Compound	Symmetry	Case	Functional	Remark	Result
SiSn3B3O12	P1	interstitial Zn, in the growth that favours it most	ML-r2SCAN with HSE06 band edges	further charges may be stable	energy of defect formation with the Fermi level at the gap centre 2.10 eV
Sr2PdF8	C2/m	(001) surface, from the bulk band edges	ML-HSE06	-	VBM depth below vacuum 9.96 eV
VZn	I4/mmm	-	ML-r2SCAN	-	rigidity modulus 61 GPa
Ho(TeS3)Br	Pnma	-	ML-r2SCAN+rVV10	-	bulk elastic modulus 23.8 GPa
HfScTi$_3$N$_5$	#148	-	ML-r2SCAN	-	plasma frequency 5.88 eV
Y$_2$NiN$_2$	#139	-	ML-r2SCAN	-	rigidity modulus 98 GPa
Mg$_{18}$SnC$_6$S$_{19}$O$_7$	#6	-	ML-r2SCAN+rVV10	-	rigidity modulus 26.8 GPa
K2SBr4	I4/mmm	-	ML-r2SCAN+rVV10	-	electron effective mass 0.65 m_0
ZnMnF$_6$ (0001) surface	#163	from the bulk band edges	ML-r2SCAN+U	-	VBM depth below vacuum 10.93 eV
Cr3NiSi4	R3	-	ML-r2SCAN	-	rigidity modulus 114 GPa
Na2Hf8Mg3Sc6C4N14	P-1	-	ML-PBEsol	-	ΔH$_f$ -1.44 eV per atom
Ti$_4$MgOs$_3$ (110) surface	#123	-	ML-r2SCAN	-	OH adsorption energy using the regularized-restored SCAN (r²SCAN) functional -2.32 eV